crystal & space group & case & theory & remark & result \\
\hline
BeSe(100)/V2MoO8(100) heterostructure & - & - & ML-r2SCAN+rVV10 with HSE06 band edges & - & band offset VBM(BeSe) − VBM(V2MoO8) 1.36 eV \\
Mg4CdTe5 & Pc & - & ML-r²SCAN & - & isotope-pure κ_ph at T = 300 K, averaged over directions (BTE, r2SCAN) 5.5 W m-1 K-1 \\
amorphous Sn0.05Sb0.73Te0.22 & - & - & ML-r2SCAN+rVV10 & a learned potential made the glass & formation energy relative to the pure elements 0.08 eV atom⁻¹ \\
Ir2InSi & P2/m & - & ML-r²SCAN & - & predicted energy band gap 0.00 eV \\
AgCd2AlTe4 & I-42m & Sr on Ag's site & ML-r2SCAN+rVV10 with HSE06 band edges & further charges may be stable & E(0/+) - E_VBM 1.82 eV \\
Yb(OH)2Br & #11 & - & ML-r2SCAN+rVV10 and HSE06 & - & optical dielectric constant 3.56 \\
SrCu3Ga2 & Cmmm & - & ML-r²SCAN & - & rigidity modulus 43.0 GPa \\
amorphous Ti0.33Zr0.31Hf0.31Si0.05O2 & - & - & ML-r2SCAN with HSE06's shift & a learned potential made the glass; this method failed a lab check & predicted optical band gap E_g from the Tauc plot 4.34 eV \\